These calculated values have been blurred a little, so none is exact

Task: estimate the approximate HSE06 result for substitutional tantalum on the hafnium sublattice in ferroelectric orthorhombic HfO2 (remark: some electrons of Ta_Hf(-3) may be the host's own).
Answer: location of ε(-1/-3) above the valence band edge 5.77 eV

Q: What does approximate HSE06 give for a V_O vacancy next to a H_i interstitial in θ-Al2O3 (remark: the atom fills the vacancy)?
A: The ε(+3/+1) − E_V is 1.88 eV.